## W3Mn/amorphous HfO2
ML-DFT-r2SCAN results
remark: a learned potential made the glass; this method failed a lab check
effective work function: 3.89 eV